Surrogate-model predictions for materials that may not exist (not simulated directly).

With ML-r2SCAN+rVV10 with HSE06 band edges, we obtain for an indium substitutional on tellurium in Sc2TeS2 (space group R32) (remark: further charges may be stable) a transition level above valence band (+1/0) of 0.87 eV.
Calculations on a fluorine substitutional on selenium in CdSe (space group P6_3mc) with ML-r2SCAN+rVV10 with HSE06 band edges (remark: further charges may be stable) yield a transition level above valence band (+1/0) of 1.55 eV.
Calculations on a vacancy on the phosphorus sublattice in Fr9K3Ga4As6P2 (space group Pc) with ML-DD-RSH-CAM (remark: further charges may be stable) yield a transition level above valence band (+1/0) of 1.40 eV.
With ML-HSE06, we obtain for interstitial H in BiI3 (space group P-31m) (remark: further charges may be stable) a transition level above valence band (+1/0) of 1.76 eV.